These notes report only estimates from a machine-learned model of what the named methods would give, not calculations or measurements. Some random noise has been added.

As for Os(0001) on RuSi(110) (caesium chloride type) with 6.0 atoms of B per square nanometre where the two meet (remark: this method has passed no lab check, and failed one on pairs that react), the relaxed film-substrate work of separation with ML-estimated r2SCAN+rVV10 comes out at 4.28 J m⁻².
Note on a layer of Sn(100) on a substrate of TaN(101̄0) (tungsten carbide structure) with Cr at a coverage of 1/2 ML sandwiched between them (remark: not checked against measurements): interfacial work of separation (both surfaces relaxed, impurity retained by the one that binds it more strongly) with ML-estimated r2SCAN is 1.5 J m⁻².
We report the ML-estimated HSE06 binding energy (positive if they attract) (between neutral defects) for Ag on Ge's site next to interstitial vanadium in zinc-blende SiGe (F-43m, an ordered alloy) as about 1.8 eV.
Applied to Se on Ge's site next to Y on Ge's site in diamond-cubic Ge (Fd-3m), ML-estimated HSE06 gives the binding energy of the complex (neutral defects, positive if bound) as 2.5 eV.
For Br on As's site next to interstitial Ta in zinc-blende GaAs (F-43m), the Eb (neutral pair from neutral constituents, positive = bound) expected from ML-estimated HSE06 is 0.50 eV.
The entry for S on a host lattice site at the interface that Ge(111) forms with Gd₃Si₅ (remark: an idealized interface) records the ML-estimated r2SCAN interfacial segregation energy as -3.23 eV.
The table lists the ML-estimated HSE06 pair binding energy for neutral defects (isolated defects minus complex) for the V_O-Ag_Ti associate in tetragonal strontium titanate (I4/mcm, tetragonal) as 5.1 eV.
For reference, the ML-estimated r2SCAN interface segregation energy (referenced to the dopant inside the semiconductor, negative if the best interface site attracts it) for an extra Li atom between lattice sites at the plane of contact between NbIr and SiGe(100) (remark: an idealized interface) is -1.4 eV.
The ML-estimated r2SCAN+rVV10 functional places the relaxed work of separation (impurity left on the energetically preferred surface) for an interface holding Zr at a dose of 5.2e14 cm^-2 between Mo(110) and TaN(001) (rock salt structure) (remark: this method has passed no lab check, and failed one on pairs that react) at 2.19 J m⁻².
